Approximate values: calculated results with some random noise added.

The approximate r²SCAN+rVV10 number for the work of separation per unit area of WC-type MoP (10-10)/rhombohedral TlBiTe₂ (10-14) (remark: this method failed a lab check: work of separation) is 0.71 J/m2.
Modelling tetragonal TiAlN₂ (001) [rock salt (100)]/tetragonal Ba₂CaWO₆ (001) (remark: this method failed a lab check: work of separation) with approximate r²SCAN+rVV10, one finds that the work of separation per unit area is about 3.90 J/m2.
In this work, the work of separation per unit area for orthorhombic La₄O₄Se₃ (110)/cubic AgSbF₆ (110) at the approximate r²SCAN+rVV10 level is 1.5 J/m2.
Property: work of separation per unit area; system: rhombohedral NiCl₂ (0001)/trigonal Mg₄Ta₂O₉ (0001); approximate r²SCAN+rVV10 value: 0.80 J/m2.
Within approximate r²SCAN+rVV10, the interface separation energy for Sc (0001) in contact with BaO (001) (rock salt structure) (remark: this method failed its lab check) comes to 1.69 J/m2.
Evaluating the work of separation per unit area for C2/c Cu6Sn5(110) on P6/mmm YB2(10-11) with approximate r²SCAN+rVV10 gives about 2.38 J/m2.
Our approximate r²SCAN+rVV10 estimate of the work of separation per unit area for tetragonal CuInS₂ (101)/tetragonal InGaAs₂ (100) [zincblende (110)] is about 0.92 J/m2.
Turning to orthorhombic GeS (001)/trigonal ThCu₂P₂ (0001), the approximate r²SCAN+rVV10 work of separation per unit area amounts to about 0.85 J/m2.
Density functional theory with approximate r²SCAN+rVV10 puts the work of separation per unit area for β-Ta₂N (0001)/cubic ZrB₁₂ (111) at about 7.99 J/m2.
What does approximate r²SCAN+rVV10 give for the work of separation per unit area of Pnma NaMgF3(010) on Pm-3m SrTiO3(100)? 2.16 J/m2.
What does approximate r²SCAN+rVV10 give for the work of separation per unit area of tetragonal Pb₂ZrTiO₆ (110) [perovskite (100)]/monoclinic ZnAs₂ (100)? 2.2 J/m2.
Result for P-4m2 CdZnTe2(100) [zincblende (110)] on P42/mnm MgSb2O6(100), approximate r²SCAN+rVV10 level, work of separation per unit area: 0.6 J/m2.
In the approximate r²SCAN+rVV10 description of defect chalcopyrite ZnAl₂Te₄ (100)/orthorhombic Sr₂Nb₂O₇ (010), the work of separation per unit area is 0.30 J/m2.
Modelling orthorhombic Cu₂GeTe₃ (101)/wurtz-stannite Cu₂CdSiSe₄ (110) (remark: this method failed a lab check: work of separation) with approximate r²SCAN+rVV10, one finds that the work of separation per unit area is about 0.62 J/m2.
The approximate r²SCAN+rVV10 functional places the work of separation per unit area for rutile IrO₂ (110)/tetragonal Ba₂SnO₄ (001) (remark: this method failed a lab check: work of separation) at 1.22 J/m2.
Within approximate r²SCAN+rVV10, the work of separation per unit area for I-42m Cu2HgSiTe4(110) on Fddd Ag2SeO4(011) comes to about 0.69 J/m2.
Here the work of separation per unit area for hexagonal TaSi₂ (0001)/hexagonal MoTe₂ (0001) (remark: this method failed a lab check: work of separation) is given by approximate r²SCAN+rVV10 as 0.5 J/m2.
We report the approximate r²SCAN+rVV10 work of separation per unit area for tetragonal Hf₂Ge (211)/monoclinic AlNbO₄ (001) (remark: this method failed a lab check: work of separation) as 1.00 J/m2.
